# Approximate values from a learned model for possibly hypothetical materials (not simulated directly)

Within ML-HSE, Ba3SnS5 [No. 140] is found to have a predicted Eg^dir of 2.58 eV.
NaNpO3 [No. 62] was studied in ML-r²SCAN, where its predicted Eg^dir equals 0.72 eV.
Within ML-r²SCAN+rVV10, Rb8Ag4Sn3S12 [P4mm] is found to have a predicted Eg^dir of 2.11 eV.
C12H15N7O2 [No. 9] was studied in ML-r²SCAN+rVV10, where its predicted Eg^dir equals 3.37 eV.
Within ML-r²SCAN, Sr2ZnF6 [No. 2] is found to have a predicted Eg^dir of 6.01 eV.
Ag2CdCl4 [No. 74] was studied in ML-HSE, where its predicted Eg^dir equals 3.16 eV.
Within ML-r²SCANh, Hf8Zr(CN2)3N10 [P-3m1] is found to have a predicted Eg^dir of 2.97 eV.
Y6CdTcSi8O28 [No. 1] was studied in ML-HSE, where its predicted Eg^dir equals 3.53 eV.
Within ML-r²SCAN, K2Cd3Cl8 [P-1] is found to have a predicted Eg^dir of 4.27 eV.
La2U2O7 [No. 227] was studied in ML-r²SCAN+U, where its predicted Eg^dir equals 0.95 eV.
C3H9BrAs2O2 [No. 4] was studied in ML-r²SCAN+rVV10, where its predicted Eg^dir equals 4.25 eV.
Within ML-r²SCAN0, Bi2W3O12 [Pbcn] is found to have a predicted Eg^dir of 5.55 eV.
GdTeF [No. 166] was studied in ML-r²SCAN, where its predicted Eg^dir equals 1.42 eV.
Within ML-HSE, NaCsAgCl3 [No. 11] is found to have a predicted Eg^dir of 4.11 eV.
Within ML-GW (G₀W₀@r²SCAN), MgSiO3 [No. 2] is found to have a predicted Eg^dir of 8.29 eV.
Within ML-r²SCAN+rVV10, CaIn2Se4 [Cccm] is found to have a predicted Eg^dir of 2.17 eV.
C12H16Cl3Cu3P4 [No. 2] was studied in ML-HSE, where its predicted Eg^dir equals 3.86 eV.
Within ML-HSE, Lu3Bi(AlO3)4 [No. 146] is found to have a predicted Eg^dir of 5.23 eV.
Within ML-r²SCAN+rVV10, CaSb2F12 [No. 2] is found to have a predicted Eg^dir of 5.96 eV.
Within ML-r²SCAN+U+rVV10, Ag2KTiBr6 [No. 71] is found to have a predicted Eg^dir of 1.30 eV.
Within ML-r²SCAN+rVV10, Hg3MgBr8 [R-3m] is found to have a predicted Eg^dir of 2.17 eV.
SrBaGe [No. 189] was studied in ML-HSE, where its predicted Eg^dir equals 0.26 eV.
KSrPdTaO6 [P63mc] was studied in ML-r²SCAN+rVV10, where its predicted Eg^dir equals 1.79 eV.
Ba3Zr2TiO9 [No. 164] was studied in ML-HSE, where its predicted Eg^dir equals 4.14 eV.